According to ML-RPBE, a (001)-oriented surface of Ti4Zn12Cu4Sb3W9 [No. 47] has a N adsorption energy (RPBE) of 0.24 eV.

At the ML model of the study of adsorption in HSE06+D4 (starting from r2SCAN's structures) level, the (31-1) surface of NbV3O8 [Cm] shows an E_ads(H) from HSE06+D4 of -0.34 eV.

At the ML model of the study of adsorption in HSE06 (starting from r2SCAN's structures) level, a (01-12)-oriented surface of Mn8Al2AgIr9W4 [No. 148] shows a HSE06 ΔE_ads(H) of -0.84 eV.

According to an ML model of the study of adsorption in HSE06 (starting from r2SCAN's structures), a (111)-oriented surface of Ta4CN [No. 12] has a HSE06 ΔE_ads(H) of -1.14 eV.

According to ML-r2SCAN, the (01-11) surface of LaMgCuP2 [P3m1] has a r2SCAN-calculated hydrogen adsorption energy ΔE_H of 0.50 eV.

According to ML-RPBE, a (104)-oriented surface of Ta2Nb3Au intermetallic [No. 123] has a *CO adsorption energy ΔE from RPBE of -2.38 eV.

According to ML-RPBE, the (21-30) surface of Tm2Co3Ru [P63/mmc] has a S adsorption energy (RPBE) of -3.04 eV.

According to ML-r2SCAN, a (150)-oriented surface of Sr3La2O (strontium lanthanum oxide) [No. 63] has a r2SCAN Ead(OH) of -2.69 eV.

At the ML-RPBE level, a (100)-oriented surface of ThB5As3 [No. 62] shows a C adsorption energy (RPBE) of 3.09 eV.

According to ML-r2SCAN, a (110)-oriented surface of Li3Ti5AlCuAu2 [No. 99] has a r2SCAN Ead(CH3) of -0.26 eV.

According to ML-r2SCAN, a (331)-oriented surface of zinc(II) selenide (ZnSe) [No. 216] has a r2SCAN Ead(HCOO) of -0.20 eV.

At the ML-RPBE level, a (02-21)-oriented surface of FePt4Ga3 intermetallic [No. 146] shows a C adsorption energy (RPBE) of 2.89 eV.

According to ML-BEEF-vdW, on RPBE's structures, the (100) surface of V2Ti3Zn4 [P21/c] has an E_ads(H) from BEEF-vdW of -0.69 eV.

According to ML-r2SCAN, the (01-12) surface of LiMnO3 [R3c] has a r2SCAN Ead(NH2) of -0.09 eV.

At the ML-RPBE level, the (211) surface of YAg2Ge2 [I4/mmm] shows an O adsorption energy (RPBE) of -0.75 eV.

At the ML-RPBE level, a (107)-oriented surface of Rh4Pt2Be5 intermetallic [No. 107] shows an O adsorption energy (RPBE) of -0.57 eV.

At the ML-RPBE level, a (001)-oriented surface of Nb9Bi6S2O4 [No. 71] shows an O adsorption energy (RPBE) of 0.88 eV.

According to ML-RPBE, a (112)-oriented surface of YPd5Si (yttrium palladium silicide) [No. 123] has a N adsorption energy (RPBE) of 0.57 eV.

At the ML-RPBE level, a (10-10)-oriented surface of Ag5Pb2O6 (silver lead oxide) [No. 162] shows a H adsorption energy (RPBE) of -1.02 eV.

At the ML model of the study of adsorption in HSE06 (starting from r2SCAN's structures) level, a (010)-oriented surface of IrZn2Sb (iridium zinc antimonide) [No. 8] shows a HSE06 ΔE_ads(N) of 1.01 eV.

According to ML-r2SCAN, the (103) surface of Sc7Ta5Al7Ir7Pt3 [P4/mmm] has a r2SCAN-calculated nitrogen adsorption energy ΔE_N of -2.80 eV.

According to an ML model of the study of adsorption in HSE06 (starting from r2SCAN's structures), the (210) surface of ZrP2 [Pnma] has a HSE06 ΔE_ads(O) of -0.46 eV.

At the ML-RPBE level, a (21-31)-oriented surface of Rh2Ge (rhodium germanide) [No. 189] shows a *OH adsorption energy ΔE from RPBE of 0.23 eV.

At the ML-RPBE level, a (11-2)-oriented surface of Cu2Au5 intermetallic [No. 15] shows a H adsorption energy (RPBE) of 0.14 eV.